Properties predicted by machine learning for materials that may not exist (not simulated directly)

TiAl(101) deposited on rutile-type OsO$_{2}$(101) / ML-r²SCAN+rVV10 (remark: this method failed a lab check) / work of separation: 4.70 J/m²
orthorhombic MgAl$_{2}$S$_{4}$ (011) surface [Cccm, orthorhombic], from the bulk band edges / ML-hybrid DFT (HSE06) / ionization potential: 7.60 eV
Co2V2O7 [C2/c] / ML-hybrid DFT (HSE06) / electronic permittivity: 4.25
orthorhombic CsGdCdS$_{3}$ (011) surface [Cmcm, orthorhombic] / ML-DFT (r2SCAN) / surface energy: 0.39 J/m2
triclinic La$_{2}$Ta$_{2}$(TeO$_{4}$)(PO$_{4}$)$_{4}$(SeO$_{4}$) [P1, triclinic] / ML-hybrid DFT (HSE06) / formation energy: -2.39 eV/atom
Pa4Co4Sn3As [P3m1] / ML-DFT (r2SCAN) / resistivity at 300 K: 116 μΩ cm
tetragonal Mg$_{4}$Cd$_{4}$Se$_{3}$S$_{5}$ [P$\bar{4}$m2, tetragonal], Li$_{\mathrm{Cd}}$ defect / ML-DD-RSH-CAM (remark: further charges may be stable) / transition level above valence band (0/-1): 0.91 eV
Fr2CoSnS4 [Pc] / ML-DFT (r2SCAN) (remark: without LO-TO splitting) / highest zone-center phonon: 362 cm-1